GaAsSb (Sb content 93.75%)/InGaSb (In content 6.25%), coherently strained to (110)-oriented InP / ML-HSE06 + SOC (remark: this method failed a lab check) / electron barrier from the first layer into the second -0.05 eV
Hf2Cu4SnAs3 (P-4m2) / ML-r²SCAN / plasma frequency 3.86 eV
Ca3Si2O7 (P2_1/c), substitutional P impurity at the Si site / an ML model of the study of a defect (r2SCAN, against HSE06's band edges, with one trapped carrier's self-interaction removed) (remark: further charges may be stable) / defect's formation energy in mid-gap, under the growth that favours it -0.01 eV
Ac2La4C3Cl6 (P2_1/c) / ML-r2SCAN+rVV10 / mean electron mass 0.94 electron masses
amorphous In56Sn20Si18Ga6 oxide / ML-r2SCAN with HSE06's shift (remark: a learned potential made the glass; this method failed a lab check) / estimated Tauc gap 2.65 eV
Nb11WB12 (Pm) / ML-r²SCAN / estimated band gap 0.00 eV
Mo3Ge/AlN (10-10) interface / ML-r2SCAN with HSE06 band edges (remark: this method failed a lab check) / electron barrier 2.61 eV
ScAl3Te6 (P-31c), (10-12) surface / ML-r2SCAN+rVV10 / ionization potential 5.66 eV